Machine-learning estimates, not calculations

Task: estimate the estimated r²SCAN+rVV10 result for Fm-3m Mg2Ge(110) on Pm-3m CsBr(110).
Answer: work of separation 0.54 J/m²

Q: What does estimated r²SCAN+rVV10 give for Ni2B (110) (I4/mcm)/ZrGeO4 (001) (I41/a) (remark: this method failed a lab check: work of separation)?
A: The work of separation is 1.51 J/m².

Task: estimate the estimated r²SCAN+rVV10 result for Cmcm CaTi2O4(010) on I41md TaP(101).
Answer: work of separation 2.01 J/m²

Q: What does estimated r²SCAN+rVV10 give for Fe(110) on ZrSi2(001) (C49 structure) (remark: this method has passed no lab check, and failed one on pairs that react)?
A: The work of separation is 3.66 J/m².

Task: estimate the estimated r²SCAN+rVV10 result for P4/mbm V3B2(201) on P6/mmm LaCu2(10-11).
Answer: work of separation 3.19 J/m²

Task: estimate the estimated r²SCAN+rVV10 result for GeTe (11-20) (R3m)/Bi2O2Te (103) (I4/mmm).
Answer: work of separation 0.57 J/m²

Task: estimate the estimated r²SCAN+rVV10 result for Ag(001) on PtSi(210) (MnP structure) (remark: this method has passed no lab check, and failed one on pairs that react).
Answer: work of separation 1.98 J/m²

Q: What does estimated r²SCAN+rVV10 give for ZrTe (10-11) (P-6m2)/Cu3Sn (100) (Pmmn)?
A: The work of separation is 2.03 J/m².

Q: What does estimated r²SCAN+rVV10 give for AuSn4 (110) (Ccce)/SrPd2 (111) (Fd-3m)?
A: The work of separation is 2.12 J/m².

Task: estimate the estimated r²SCAN+rVV10 result for Ru7B3 (10-10) (P63mc)/NaScO2 (10-14) (R-3m) (remark: this method failed a lab check: work of separation).
Answer: work of separation 1.15 J/m²

Task: estimate the estimated r²SCAN+rVV10 result for I4/mmm TiAl3(112) on Pmc21 AlGaN2(100) [wurtzite (11-20)] (remark: this method failed a lab check: work of separation).
Answer: work of separation 2.65 J/m²

Task: estimate the estimated r²SCAN+rVV10 result for PtGe (101) (Pnma)/Tl (0001) (P63/mmc).
Answer: work of separation 1.51 J/m²

Task: estimate the estimated r²SCAN+rVV10 result for Fd-3m Bi2Ir2O7(100) on R-3 BaSnF6(01-12) (remark: this method failed a lab check: work of separation).
Answer: work of separation 0.51 J/m²

Q: What does estimated r²SCAN+rVV10 give for Pm-3m VTc(100) on Fm-3m Au(111)?
A: The work of separation is 3.76 J/m².

Q: What does estimated r²SCAN+rVV10 give for PtSi (011) (Pnma)/FeF2 (101) (P42/mnm) (remark: this method failed a lab check: work of separation)?
A: The work of separation is 1.16 J/m².

Task: estimate the estimated r²SCAN+rVV10 result for YbIn (100) (Pm-3m)/ZrSi2 (010) (Cmcm).
Answer: work of separation 3.06 J/m²

Q: What does estimated r²SCAN+rVV10 give for LaOF (001) (P4/nmm)/FeSe2 (101) (Pnnm)?
A: The work of separation is 1.08 J/m².

Q: What does estimated r²SCAN+rVV10 give for P63/mmc Mo2GaC(0001) on Fm-3m Rh(111)?
A: The work of separation is 5.84 J/m².

Task: estimate the estimated r²SCAN+rVV10 result for ZrIr3 (111) (Pm-3m)/Cr2AlC (0001) (P63/mmc).
Answer: work of separation 6.07 J/m²

Task: estimate the estimated r²SCAN+rVV10 result for P63/mmc V2AlC(0001) on Pbcn W2C(010).
Answer: work of separation 5.47 J/m²

Q: What does estimated r²SCAN+rVV10 give for P4/mmm CuAu(001) on R-3m NaHoS2(10-14) (remark: this method failed a lab check: work of separation)?
A: The work of separation is 1.47 J/m².

Task: estimate the estimated r²SCAN+rVV10 result for Fe2B (001) (I4/mcm)/Ca2V2O7 (101) (P-1) (remark: this method failed a lab check: work of separation).
Answer: work of separation 1 J/m²

Task: estimate the estimated r²SCAN+rVV10 result for TiH2 (112) (I4/mmm)/NaBr (100) (Fm-3m) (remark: this method failed a lab check: work of separation).
Answer: work of separation 0.46 J/m²

Q: What does estimated r²SCAN+rVV10 give for GaSb (100) (F-43m)/LiAlGe (110) (F-43m)?
A: The work of separation is 0.81 J/m².

Q: What does estimated r²SCAN+rVV10 give for NbRu (110) (P4/mmm)/Ca4Bi2O (001) (I4/mmm) (remark: this method failed a lab check: work of separation)?
A: The work of separation is 1.57 J/m².

Task: estimate the estimated r²SCAN+rVV10 result for TiGa3 (112) (I4/mmm)/BaSe3 (001) (P-421m) (remark: this method failed a lab check: work of separation).
Answer: work of separation 1.66 J/m²

Task: estimate the estimated r²SCAN+rVV10 result for Fm-3m Co2MnSn(111) on Pnma Pt3Ge2(001).
Answer: work of separation 3.33 J/m²

Q: What does estimated r²SCAN+rVV10 give for NbGe2 (10-10) (P6222)/YOF (0001) (R-3m) (remark: this method failed a lab check: work of separation)?
A: The work of separation is 0.76 J/m².

Q: What does estimated r²SCAN+rVV10 give for TaN (11-20) (P-62m)/TbMg (110) (Pm-3m)?
A: The work of separation is 3.08 J/m².

Task: estimate the estimated r²SCAN+rVV10 result for NbTe2 (10-1) (C2/m)/BaGeO3 (001) (P212121) (remark: this method failed a lab check: work of separation).
Answer: work of separation 0.46 J/m²

Q: What does estimated r²SCAN+rVV10 give for P41212 Ti5Si4(101) on P4/nmm InBi(001)?
A: The work of separation is 1.7 J/m².

Task: estimate the estimated r²SCAN+rVV10 result for Ti3Al (0001) (P63/mmc)/Ti5Te4 (100) (I4/m).
Answer: work of separation 1.54 J/m²